Surrogate-model predictions

| formula | method | remark | work of separation [J/m²] |
|---|---|---|---|
| rhombohedral Sb(0001)/cubic Laves phase ZrW2(100) interface | ML-r2SCAN+rVV10 | - | 2.79 |
| D88 Ti5Si3(0001)/enargite-type Cu3PSe4(010) interface | ML-r2SCAN+rVV10 | this method failed a lab check: work of separation | 3.17 |
| orthorhombic Si2CN4(100)/tetragonal Cu2ZnSiTe4(110) interface | ML-r2SCAN+rVV10 | - | 0.81 |
| tetragonal LaCuOS(102)/cubic CaS(100) interface | ML-r2SCAN+rVV10 | - | 1.07 |